ML-r2SCAN+rVV10 with HSE06 band edges predicts that an As (01-12) contact to ML GeS (remark: this method failed a lab check) has an n-type Schottky barrier of 1.30 eV.
ML-r2SCAN+rVV10 with HSE06 band edges gives a RuO<sub>2</sub> (110) contact to ML α-In<sub>2</sub>Se<sub>3</sub> (tetrahedral In down) (remark: this method failed a lab check) an n-type Schottky barrier of 0.96 eV.
ML-r2SCAN+rVV10 with HSE06 band edges gives a TiC (100) contact to ML HfSe<sub>2</sub> (remark: this method failed a lab check) an n-type Schottky barrier of 0.24 eV.
ML-r2SCAN+rVV10 with HSE06 band edges gives a PdBi<sub>2</sub> contact to ML MoSi<sub>2</sub>N<sub>4</sub> (remark: this method failed a lab check) an n-type Schottky barrier of 0.16 eV.
ML-r2SCAN+rVV10 with HSE06 band edges predicts that monolayer WSSe (S side down) on Al(111) (remark: this method failed a lab check) has an n-type Schottky barrier of 0.38 eV.
ML-r2SCAN+rVV10 with HSE06 band edges predicts that a ZrC (100) contact to ML GeSe (remark: this method failed a lab check) has an n-type Schottky barrier of 1.08 eV.
ML-r2SCAN+rVV10 with HSE06 band edges predicts that an IrTe<sub>2</sub> contact to ML PtSe<sub>2</sub> (remark: this method failed a lab check) has an n-type Schottky barrier of 0.81 eV.
ML-r2SCAN+rVV10 with HSE06 band edges gives an In (101) contact to ML HfS<sub>2</sub> (remark: this method failed a lab check) an n-type Schottky barrier of 0.24 eV.
ML-r2SCAN+rVV10 with HSE06 band edges predicts that a TiC (100) contact to ML MoSi<sub>2</sub>N<sub>4</sub> (remark: this method failed a lab check) has an n-type Schottky barrier of 0.77 eV.
ML-r2SCAN+rVV10 with HSE06 band edges gives monolayer PbI2 on Ag(100) (remark: this method failed a lab check) an n-type Schottky barrier of -0.25 eV.
ML-r2SCAN+rVV10 with HSE06 band edges gives a Rh (111) contact to ML phosphorene (remark: this method failed a lab check) an n-type Schottky barrier of 0.48 eV.
ML-r2SCAN+rVV10 with HSE06 band edges gives a NiSi<sub>2</sub> (110) contact to ML WSSe (S side down) (remark: this method failed a lab check) an n-type Schottky barrier of 0.87 eV.